Surrogate-model predictions

ML-estimated HSE06 run on InGaZnO4 in P2/m, No. 10, vacancy-Lu pair (V_Ga–Lu_Ga), ordered alloy phase (remark: shallow levels aren't counted) finished: (-2/-3) charge transition level above the VBM = 1.74 eV
ML-HSE06 run on β-Ga2O3 in C2/m, No. 12, Y-Te pair (Y_Ga–Te_O) finished: binding energy of the complex (positive means attraction) for Te_O× + Y_Ga× ⇌ (Te_O–Y_Ga)× = -0.08 eV
ML-r2SCAN run on zinc-blende ZnS in F-43m, No. 216, Ru hopping between interstitial positions, q=+1 finished: migration barrier = 0.75 eV
surrogate HSE06 run on C in Fd-3m, Ge on C's site next to Pd on C's site (remark: shallow levels aren't counted) finished: (+2/+1) charge transition level above the VBM = 0.45 eV
surrogate HSE06 run on 4H-SiC, F-Al pair (F_C–Al_Si) finished: binding energy of the complex (positive means attraction) for Al_Si′ + F_C• ⇌ (Al_Si–F_C)× = 1.39 eV
ML-estimated r2SCAN run on tetragonal ZrO2 in P4_2/nmc, No. 137, Fe hopping between interstitial positions, q=+2 finished: migration barrier = 2.25 eV
surrogate HSE06 run on hexagonal BN, Y-Ge pair (Y_B–Ge_B) finished: binding energy of the complex (positive means attraction) for n-type limit, EF = Ec = 0.45 eV
ML-predicted HSE06 run on monoclinic HfO2 in P21/c, Ta on Hf's site next to Ti on Hf's site finished: binding energy of the complex (positive means attraction) for neutral defects = 1.16 eV
ML-HSE06 run on sphalerite-type CdTe, Mg-In pair (Mg_Cd–In_Cd) finished: binding energy of the complex (positive means attraction) for In_Cd• + Mg_Cd× ⇌ (In_Cd–Mg_Cd)• = 0.04 eV
ML-estimated r2SCAN run on zinc-blende GaSb in F-43m, No. 216, Ar hopping between interstitial positions, q=0 finished: migration barrier = 0.98 eV
ML-predicted HSE06 run on zinc-blende GaAs, vacancy-Cl pair (V_As–Cl_As) finished: binding energy of the complex (positive means attraction) for neutral defects = 1.4 eV
ML-HSE06 run on alpha-Ge, F-Mo pair (F_i–Mo_Ge) finished: binding energy of the complex (positive means attraction) for Mo_Ge•• + F_i′ ⇌ (Mo_Ge–F_i)• = 0.91 eV
ML-estimated HSE06 run on rutile TiO2, vacancy-Na pair (V_Ti–Na_Ti) finished: binding energy of the complex (positive means attraction) for Na_Ti′′′ + V_Ti′′ ⇌ (Na_Ti–V_Ti)′′′′′ = 0.4 eV
ML-predicted HSE06 run on zinc-blende SiGe in F-43m, In on Si's site next to P on Ge's site, an ordered alloy finished: binding energy of the complex (positive means attraction) for In_Si′ + P_Ge• ⇌ (In_Si–P_Ge)× = 0.78 eV
ML-HSE06 run on 2H-MoS2, Te-O pair (Te_S–O_S) finished: binding energy of the complex (positive means attraction) for n-type limit, EF = Ec = 0.15 eV
estimated r2SCAN run on rock-salt MgO in Fm-3m, No. 225, O-vacancy-assisted migration of O-site Cl, q=+3 finished: migration barrier = 2.26 eV
ML-HSE06 run on sinoite (Si2N2O), Fe-C pair (Fe_Si–C_N) (remark: shallow levels aren't counted) finished: (-1/-2) charge transition level above the VBM = 3.96 eV
estimated HSE06 run on sapphire (Al2O3), Fe-F pair (Fe_i–F_O) finished: binding energy of the complex (positive means attraction) for p-type limit, EF = Ev = -1.16 eV
ML-HSE06 run on HfZrO4 in Pc, No. 7, vacancy-W pair (V_Hf–W_Hf), ordered alloy phase finished: binding energy of the complex (positive means attraction) for W_Hf′ + V_Hf′′′′ ⇌ (W_Hf–V_Hf)′′′′′ = -0.36 eV
ML-estimated HSE06 run on α-quartz SiO2, P-Ge pair (P_Si–Ge_Si) finished: binding energy of the complex (positive means attraction) for Ge_Si× + P_Si• ⇌ (Ge_Si–P_Si)• = 0.09 eV
ML-estimated HSE06 run on alpha-GaN, O-N pair (O_N–N_Ga) finished: binding energy of the complex (positive means attraction) for neutral defects = 2.42 eV
surrogate HSE06 run on wurtzite AlN in P6_3mc, No. 186, N-La pair (N_i–La_Al) (remark: shallow levels aren't counted) finished: (+3/+2) charge transition level below the CBM = 5.1 eV
ML-predicted HSE06 run on alpha-quartz GeO2 in P3121, Si on Ge's site next to interstitial Na finished: binding energy of the complex (positive means attraction) for Si_Ge× + Na_i′ ⇌ (Si_Ge–Na_i)′ = 0.37 eV
estimated HSE06 run on zircon-type HfSiO4, Cl-C pair (Cl_O–C_Hf) (remark: shallow levels aren't counted) finished: (+3/+2) charge transition level below the CBM = 7.02 eV